Caption: FB₂ unit cell. ML-estimated linear thermal expansion coefficient: 31.4 10⁻⁶/K.

The tabulated ML-estimated CTE of KBiH₆Pd₂O₇ is 16.1 10⁻⁶/K.